Estimates, from a fitted model

The tabulated ML-estimated Young's modulus of AuMo₃C₂ is 384 gigapascals.

The tabulated ML-estimated Young's modulus of PtPd₄Al₅ is 264 gigapascals.

The tabulated ML-estimated Young's modulus of Fe4Al5O is 426 gigapascals.